Output of a DFT surrogate for known or invented materials

Task: estimate the ML-r2SCAN result for the neutral Cu vacancy in monoclinic Mg6Cu2Te9O (space group P21/c) (Cu-rich growth conditions).
Answer: formation energy E_f 0.5 eV

Task: estimate the ML-r2SCAN result for the (11-20) surface of PtP (space group P63/mmc).
Answer: DFT-r2SCAN adsorption energy of atomic oxygen 0.2 eV